Estimates only: a machine-learned model predicted what each named method would give, and no value below is a calculation or measurement. Some random noise has been added.

Method: ML-DFT-HSE06; property: overall binding energy; structure: a vacancy whose nearest neighbours include three N and one Be in diamond cubic silicon (Fd3̄m) (remark: all defects neutral); value: 9.2 eV.
Entry for the P–Ru complex (PGe–RuGe) in diamond-cubic Ge (Fd-3m): ML-DFT-HSE06 binding energy (positive if they attract) (between neutral defects) = 1.5 eV.
ML-DFT-HSE06 | Pd_i–Ga_Ge in zinc-blende Si0.5Ge0.5 (an ordered alloy) | binding energy (positive if they attract) (between neutral defects) | 0.84 eV
This section concerns the fluorine interstitial trapped by a dopant-vacancy complex of composition Mg2V in silicon-I, whose interstitial detachment energy (cost of moving the added interstitial far from the cluster, all species neutral) in ML-DFT-HSE06 is about 3.03 eV.
The ML-DFT-HSE06 prediction for the pair binding energy (energy cost of separating the pair) for neutral pair from neutral constituents of vanadium at an interstitial site neighboring Be on a lattice site in elemental silicon is 2.5 eV.
Our ML-DFT-HSE06 estimate of the total vacancy-dopant binding energy for a monovacancy with three Ga and one Zn substituted in its first shell in diamond cubic Si (Fd-3m) (remark: all defects neutral) is about 6.2 eV.
The short answer is that the ML-DFT-HSE06 E_bind (isolated defects minus complex) for neutral defects for Zr on Ge's site next to interstitial H in zinc-blende SiGe (F-43m, an ordered alloy) is 1.95 eV.
With the ML-DFT-HSE06 functional, the stepwise interstitial binding energy for molybdenum at an interstitial site bound to the vacancy-dopant cluster C2V in diamond cubic Si (Fd-3m) (remark: all defects neutral) works out to 3.68 eV.
As for a vacant site bordered by one Se and one Mg in substitutional positions in diamond cubic Si (Fd-3m) (remark: all defects neutral), the total vacancy-dopant binding energy with ML-DFT-HSE06 comes out at 5.5 eV.
In the ML-DFT-HSE06 description of the (Fe_Ge–O_Si) defect complex in zinc-blende SiGe (atomically ordered alloy), the binding energy (positive if they attract) (between neutral defects) is 1.92 eV.
In this work, the attachment energy (one extra neutral interstitial joining a neutral cluster, positive if bound) for sodium at an interstitial site bound to a dopant-vacancy complex of composition PV in silicon-I at the ML-DFT-HSE06 level is 2.5 eV.
ML-DFT-HSE06 predicts the stepwise interstitial binding energy for the nitrogen interstitial bound to the As4V complex in diamond-cubic Ge (No. 227) (remark: all defects neutral) to be about 0.3 eV.
What does ML-DFT-HSE06 give for the binding energy of the complex for neutral pair from neutral constituents (energy released on pairing) of Sn on Ge's site next to Zr on Si's site in zinc-blende SiGe (F-43m, an ordered alloy)? 0.64 eV.
The complex binding energy (neutral pair from neutral constituents, positive = bound) for a substitutional beryllium atom complexed with the zirconium interstitial in diamond-cubic germanium (Fd-3m, no. 227), according to ML-DFT-HSE06, is 2.2 eV.
If ML-DFT-HSE06 is used for sodium on the silicon site complexed with vanadium in an interstitial position in zinc-blende Si0.5Ge0.5 (compositionally ordered alloy), the resulting binding energy for neutral defects (> 0 is attractive) is about 2.60 eV.
